Estimates, from a fitted model

For each compound: ML-estimated hardness [GPa]; ML-estimated formation enthalpy [eV/atom]
Hf9Ni6P2Pd6 = 8.1 -0.79
Nb5B6 = 23.7 -0.8
ScGe2Ag2 = 2.50 -0.33
Rh2LaAg = 3.58 -0.41
Fe0.2Mn1.8AlB2 = 7.9 -0.42
ScZn2H2 = 3.64 -0.42
La9Ni8Si8 = 4.91 -0.73
HfTiMoC3 = 25.2 -0.76
Er2Au2O5F2 = 6.1 -2.3
Te3P2 = 1.80 0.04
Ti0.5Nb0.5C = 30.2 -0.9
Ag3SiS3 = 1.40 -0.40
Pd2.9Au0.1Si = 5.0 -0.60
PrW2 = 5.7 0.16
Cs2FeCl4 = 0.77 -1.9
Nb2TlSi = 5.3 -0.26
Si0.02Re6.98O3 = 13.5 -0.49
Cr2.92Pb0.0196Pd0.0004Te1.01Se1.73O0.32 = 3.31 -0.63
MnFeB2Pt = 9.0 -0.33
Nb3.33Ge0.67 = 8.4 -0.23
Sn2CS = 2.74 -0.03
CuMg2Se3 = 1.49 -1.0
Dy2MnO4 = 7.0 -3.4
Ga6W = 4.37 -0.06
BaGeN2 [Pna2_1] = 8.1 -0.74
LaErAgSe3 = 2.21 -1.7
NdMn0.28Co1.72Si2 = 8.2 -0.70
ScW2 = 8.7 -0.03
Dy4SnIr = 3.77 -0.72
Ta7Ni6 = 12.3 -0.28
Fe2O = 5.5 -0.8
Gd3Ga5S12 = 3.65 -1.5